Estimates for ideal, clean interfaces

Formula & Method & Remark & Result \\
\hline
oP$_{10}$-CrB$_{4}$(001) on top of tetragonal W$_{2}$B(211) & surrogate r2SCAN+rVV10 & - & ideal work of separation (W$_{sep}$) 5.1 J m⁻² \\
P63/mmc V2AlC(0001) on P63/mmc SrAgP(10-12) & surrogate r2SCAN+rVV10 & this method failed a lab check: work of separation & ideal work of separation (W$_{sep}$) 2.6 J m⁻² \\
TiAl(101) in contact with IrO$_{2}$(101) (rutile type) & surrogate r2SCAN+rVV10 & this method has passed no lab check, and failed one on pairs that react & separation work 5.2 J m⁻² \\
P4/mmm MnGa(001) on I-42d AgInS2(101) & surrogate r2SCAN+rVV10 & this method failed a lab check: work of separation & ideal work of separation (W$_{sep}$) 2.2 J m⁻² \\